Machine-learning estimates, not calculations

SmRh (100)/Sc$_{3}$InN (110) interface
functional: ML-r2SCAN+rVV10
ideal work of separation: 3.16 J/m²

Rh (110)/HfSiO$_{4}$ (110) interface
functional: ML-r2SCAN+rVV10
remark: this method failed a lab check: work of separation
ideal work of separation: 1.09 J/m²

HfW$_{2}$ (111)/GaP (110) interface
functional: ML-r2SCAN+rVV10
remark: this method failed a lab check: work of separation
ideal work of separation: 3.45 J/m²

NdB$_{6}$ (111)/LiI (100) interface
functional: ML-r2SCAN+rVV10
remark: this method failed a lab check: work of separation
ideal work of separation: 0.37 J/m²